Estimated by a model fitted to DFT

formula  functional  remark  result
P-3m1 platinum diselenide (0001)/Fd-3m carbon(110) interface  surrogate r2SCAN+rVV10  this method failed a lab check: work of separation  work per unit area to separate the interface into two free surfaces 0.6 J/m2
R-3 manganese titanate (01-12)/Fm-3m potassium telluride (111) interface  surrogate r2SCAN+rVV10  -  work per unit area to separate the interface into two free surfaces 0.5 J/m2
P-3m1 Ag2F(01-11) on P213 CoSi(110)  surrogate r2SCAN+rVV10  -  work per unit area to separate the interface into two free surfaces 1.9 J/m2
P-3m1 MgBe2N2(0001) on F-43m AlSb(111)A  surrogate r2SCAN+rVV10  -  work per unit area to separate the interface into two free surfaces 0.6 J/m2
Al(001) on Ti-ended Ti3AlC2(0001) (312 MAX structure)  surrogate r2SCAN+rVV10  this method has passed no lab check, and failed one on pairs that react  reversible work per unit area to separate the interface into two free surfaces 4 J/m2
Fm-3m titanium nitride (100)/Fm-3m lead telluride (110) interface  surrogate r2SCAN+rVV10  this method failed a lab check: work of separation  work per unit area to separate the interface into two free surfaces 0.7 J/m2
Pm-3m FeNi3(100) on Fm-3m HfC(100)  surrogate r2SCAN+rVV10  -  work per unit area to separate the interface into two free surfaces 3 J/m2
P-6m2 molybdenum monocarbide (10-11)/R-3c Zr3O(0001) interface  surrogate r2SCAN+rVV10  -  work per unit area to separate the interface into two free surfaces 4.6 J/m2
hafnium(0001)/B-terminated niobium diboride (0001) (aluminium diboride structure)  surrogate r2SCAN+rVV10  this method has passed no lab check, and failed one on pairs that react  reversible work per unit area to separate the interface into two free surfaces 7.2 J/m2
Pm-3m AuZn(100)/P6_3/mmc Mo2GaC(0001) interface  surrogate r2SCAN+rVV10  -  work per unit area to separate the interface into two free surfaces 3.9 J/m2
P4_2/mnm magnesium fluoride (100)/F-43m TiPtSn(110) interface  surrogate r2SCAN+rVV10  -  work per unit area to separate the interface into two free surfaces 0.8 J/m2
I4/m Ti5Te4(110) on P6/mmm TiB2(10-11)  surrogate r2SCAN+rVV10  -  work per unit area to separate the interface into two free surfaces 1.6 J/m2